Estimates for ideal, clean interfaces

TaN(10-10) [P-6m2]/TlSbTe2(01-12) junction
functional: ML-r2SCAN+rVV10
remark: this method failed a lab check: work of separation
work of interfacial separation: 0.46 J/m^2

K(100)/Nb5Ge3(110) junction
functional: ML-r2SCAN+rVV10
work of interfacial separation: 1.21 J/m^2

Au(100)/AlF3(10-14) junction
functional: ML-r2SCAN+rVV10
remark: this method failed a lab check: work of separation
work of interfacial separation: 0.35 J/m^2

ZrTe(10-10)/Y4C5(010) junction
functional: ML-r2SCAN+rVV10
work of interfacial separation: 1.2 J/m^2

NbAs(103)/KDyS2(0001) junction
functional: ML-r2SCAN+rVV10
remark: this method failed a lab check: work of separation
work of interfacial separation: 0.29 J/m^2

TaSi2(0001)/Pd3B(010) junction
functional: ML-r2SCAN+rVV10
work of interfacial separation: 3.74 J/m^2

HoS(100)/tetragonal YSi2(001) junction
functional: ML-r2SCAN+rVV10
work of interfacial separation: 1.5 J/m^2

Al(100)/Ba5Sb4(100) junction
functional: ML-r2SCAN+rVV10
remark: this method failed a lab check: work of separation
work of interfacial separation: 1.21 J/m^2

YGa2(10-11)/fcc Co(111) junction
functional: ML-r2SCAN+rVV10
work of interfacial separation: 3.17 J/m^2

Co2B(101)/GdVO4(110) junction
functional: ML-r2SCAN+rVV10
remark: this method failed a lab check: work of separation
work of interfacial separation: 1.25 J/m^2

Pb(111) bonded to monazite-type LaPO4(010)
functional: ML-r2SCAN+rVV10
remark: this method failed a lab check: a work of adhesion's change between two substrates
work of separation (WoS): 0.34 J/m^2

SrMg(100)/PtCoO2(0001) junction
functional: ML-r2SCAN+rVV10
work of interfacial separation: 4.65 J/m^2

TeO2(101)/Ca3PN(100) junction
functional: ML-r2SCAN+rVV10
work of interfacial separation: 2.27 J/m^2

ScTaO4(110)/GdGaO3(100) junction
functional: ML-r2SCAN+rVV10
work of interfacial separation: 2.14 J/m^2

ZrTe3(001)/Si(100) junction
functional: ML-r2SCAN+rVV10
remark: this method failed a lab check: work of separation
work of interfacial separation: 1.05 J/m^2

Cmcm CaTi2O4(010) on I4/mcm Zr2Ni(110)
functional: ML-r2SCAN+rVV10
work of interfacial separation: 3.18 J/m^2

SrMg(110)/NiMnSb(110) junction
functional: ML-r2SCAN+rVV10
work of interfacial separation: 1.98 J/m^2

Mo3Si(110)/NbGa3(112) junction
functional: ML-r2SCAN+rVV10
work of interfacial separation: 4.02 J/m^2

P6/mmm YbSi2(10-11) on P42/mnm Ti2N(111)
functional: ML-r2SCAN+rVV10
work of interfacial separation: 2.93 J/m^2

V3Si(111)/NaLuS2(0001) junction
functional: ML-r2SCAN+rVV10
remark: this method failed a lab check: work of separation
work of interfacial separation: 1.04 J/m^2

I-42m Zr3GeO8(001) on R-3m NaYS2(10-14)
functional: ML-r2SCAN+rVV10
work of interfacial separation: 0.89 J/m^2

Pm-3m ScPt3(110) on I4/mmm TiH2(101)
functional: ML-r2SCAN+rVV10
work of interfacial separation: 3.5 J/m^2

Pt2Si3(0001)/ZrRu(100) junction
functional: ML-r2SCAN+rVV10
work of interfacial separation: 4.94 J/m^2

CoPt(100)/LaRh2(100) junction
functional: ML-r2SCAN+rVV10
work of interfacial separation: 3.73 J/m^2